Estimates for ideal, clean interfaces

## P63/mmc Ta2GaC(0001) on Fm-3m Be2C(111)
surrogate r²SCAN+rVV10 results
remark: this method failed a lab check: work of separation
work of separation: 4.7 J/m²

## IrGe4 (10-11) on Ta3B2 (100)
surrogate r²SCAN+rVV10 results
work of separation: 3.8 J/m²

## ScGe (010) on V8N (110)
surrogate r²SCAN+rVV10 results
work of separation: 2.9 J/m²

## body-centered cubic W (100) on Cu2CdGeS4 (010)
surrogate r²SCAN+rVV10 results
remark: this method failed a lab check: work of separation
work of separation: 3 J/m²

## Cu (100) on Zr (10-10)
surrogate r²SCAN+rVV10 results
work of separation: 3.6 J/m²

## NbO (100) on CaHI (001)
surrogate r²SCAN+rVV10 results
remark: this method failed a lab check: work of separation
work of separation: 0.6 J/m²

## Pm-3m LuPd(111) on Fd-3m HfW2(111)
surrogate r²SCAN+rVV10 results
work of separation: 4 J/m²

## Ru(0001) on CeO2(110) (fluorite structure)
surrogate r²SCAN+rVV10 results
remark: this method failed a lab check: a work of adhesion's change between two substrates
work of separation: 1.9 J/m²

## ScRh3 (100) on Fe3Si (100)
surrogate r²SCAN+rVV10 results
work of separation: 6.2 J/m²

## VN (100) on CuAl (001)
surrogate r²SCAN+rVV10 results
work of separation: 2.2 J/m²

## Ru7B3 (0001) on GeSb2Te4 (0001)
surrogate r²SCAN+rVV10 results
remark: this method failed a lab check: work of separation
work of separation: 2.5 J/m²

## Ta (110) on PtIn2 (111)
surrogate r²SCAN+rVV10 results
work of separation: 2.7 J/m²

## TiO2 (112) (I41/amd) on KMgF3 (100)
surrogate r²SCAN+rVV10 results
work of separation: 0.7 J/m²

## Nb (110) on Ag5SbS4 (010)
surrogate r²SCAN+rVV10 results
remark: this method failed a lab check: work of separation
work of separation: 3 J/m²

## WN (0001) on CuSe2 (010)
surrogate r²SCAN+rVV10 results
work of separation: 3 J/m²

## NiCl2 (0001) on MgBr2 (0001)
surrogate r²SCAN+rVV10 results
work of separation: 0.2 J/m²

## Ag3Sn (100) on Cu2HgSiSe4 (010)
surrogate r²SCAN+rVV10 results
remark: this method failed a lab check: work of separation
work of separation: 0.6 J/m²

## Cs2P3 (111) on AgCuS (100)
surrogate r²SCAN+rVV10 results
work of separation: 0.5 J/m²

## TiAl (001) on MnO (100)
surrogate r²SCAN+rVV10 results
remark: this method failed a lab check: work of separation
work of separation: 2.9 J/m²

## Fm-3m YH2(110) on P63/mmc Li3P(0001)
surrogate r²SCAN+rVV10 results
remark: this method failed a lab check: work of separation
work of separation: 1.4 J/m²

## TaGe2 (0001) on In (101)
surrogate r²SCAN+rVV10 results
work of separation: 1.7 J/m²

## P63/mmc Pt2B(0001) on Fm-3m Ni(110)
surrogate r²SCAN+rVV10 results
work of separation: 4 J/m²

## ThNi2 (10-10) on InSb (110)
surrogate r²SCAN+rVV10 results
remark: this method failed a lab check: work of separation
work of separation: 2.7 J/m²

## Na2Te (111) on MgAl2Se4 (0001)
surrogate r²SCAN+rVV10 results
work of separation: 0.2 J/m²

## Li2AgSb (110) on CuCl (110)
surrogate r²SCAN+rVV10 results
work of separation: 1 J/m²

## Pmmn Cu3Al(001) on Pm-3m ScPd3(110)
surrogate r²SCAN+rVV10 results
work of separation: 3.3 J/m²

## Pnma Ru2Si(010) on Pm-3m MgPd(100)
surrogate r²SCAN+rVV10 results
work of separation: 3.2 J/m²

## CuAl2 (110) on Mo5Si3 (110)
surrogate r²SCAN+rVV10 results
work of separation: 3.3 J/m²

## KF (100) on SrCO3 (101)
surrogate r²SCAN+rVV10 results
work of separation: 0.5 J/m²

## Pm-3m HfIr3(111) on P6/mmm SrPd5(0001)
surrogate r²SCAN+rVV10 results
work of separation: 4.4 J/m²

## Pmc21 AlGaN2(100) [wurtzite (11-20)] on F-43m BN(110)
surrogate r²SCAN+rVV10 results
work of separation: 1.3 J/m²

## Ta(110) on Ga2O3(0001) (corundum structure)
surrogate r²SCAN+rVV10 results
remark: this method failed a lab check: a work of adhesion's change between two substrates
work of separation: 1.9 J/m²